* ZrVSi contact on zinc oxide (0001): ML-r2SCAN meta-GGA interface energy -2.84 J/m²
* amorphous zinc-silver-tellurium-selenium (19 at.% Zn, 10 at.% Ag, 18 at.% Te and 53 at.% Se): ML-r²SCAN+rVV10 (remark: a learned potential made the glass) Young's modulus 27.9 GPa
* Ag₁₁GeBiS₉ (C2/c, No. 15): ML-r2SCAN meta-GGA static dielectric constant 20.9
* lanthanum indate/strontium titanate, coherently strained to (001)-oriented Sr₀.₅Pb₀.₅TiO₃: an ML model of a dielectric-dependent hybrid + SOC (remark: this method failed a lab check) hole barrier from the first layer into the second -0.04 eV
* InAl2As3 (Cc), (110) surface, from the bulk band edges: ML-r2SCAN meta-GGA ionization potential 5.39 eV
* cobalt(0001) on a Mo-terminated molybdenum monocarbide (0001) substrate: ML-r²SCAN+rVV10 (remark: this method failed a lab check) work of separation 4.88 J/m²
* amorphous ITZO (In:Zn:Sn = 56:29:15): ML-r2SCAN meta-GGA (remark: a learned potential made the glass) static dielectric constant 15.4
* Fm-3m LiI(100) on R-3c Al2O3(0001), fit 2: ML-r²SCAN+rVV10 with HSE06 band edges valence offset (film less substrate) 2.16 eV
* Hf₂Se₃ (C2/m, No. 12): ML-r2SCAN meta-GGA bulk modulus 73 GPa
* V3Cd2Se2O10F8 (P-4m2): ML-r²SCAN+U+rVV10 bulk modulus 60 GPa
* amorphous germanium-arsenic-tellurium-selenium (29 at.% Ge, 16 at.% As, 40 at.% Te and 15 at.% Se): ML-r²SCAN+D3 (remark: a learned potential made the glass) formation energy 0.03 eV/atom
* K₀.₅Ag₀.₅NbO₃/Ba₀.₅Pb₀.₅Hf₀.₂₅Sn₀.₇₅O₃, coherently strained to (001)-oriented Ba₀.₅Pb₀.₅Hf₀.₂₅Sn₀.₇₅O₃: an ML model of a dielectric-dependent hybrid + SOC (remark: this method failed a lab check) hole barrier from the first layer into the second 0.33 eV
* zirconium diselenide monolayer/gold(110): ML-r²SCAN+rVV10 unrelaxed work of separation 0.82 J/m²
* a-SiO₂/a-HfO₂ (oxide layer: 75% Be + 25% Gd): ML-r2SCAN meta-GGA (remark: a learned potential made the glass; this method failed a lab check; the HfO2 is largely crystalline) threshold shift -0.089 V
* In0.4375Ga0.5625As/Al0.5Ga0.5As0.5625Sb0.4375 on InP(110): ML-HSE06 + SOC (remark: this method failed a lab check) hole barrier from the first layer into the second -0.13 eV
* La₃CoInS₇ (P6₃, No. 173), (101̄0) face, from the bulk band edges: ML-r2SCAN meta-GGA ionization potential 5.48 eV
* Mg₁₄Si₁₇N₃₂ (P1, No. 1): ML-r2SCAN meta-GGA formation energy -1.31 eV per atom
* Na4HfCr2P4O16 (P21): ML-r²SCAN+U hole mass 21.2 m_e
* Ca2Ni3GaSi4 (P-4m2): ML-r2SCAN meta-GGA plasma frequency 5.01 eV
* K₃V₄Cu₂AgO₁₄ (P4̄2₁m, No. 113), neutral missing oxygen atom, O-rich: ML-r2SCAN meta-GGA formation energy 2.46 eV
* Sn₄Bi₄MoW₅Au₆ (C2/m, No. 12), (110) face: ML-r²SCAN+rVV10 surface energy 0.98 J/m²
* Pd (Fm-3m), dilute P solute: ML-r2SCAN meta-GGA heat of solution from its element -0.94 eV
* Y₃Ca₂ (P6₃/mmc, No. 194): ML-r²SCAN+rVV10 shear modulus 17.6 GPa
* Y2PdSi (P21/m), (11-2) surface: ML-RPBE adsorption energy of H by RPBE -0.73 eV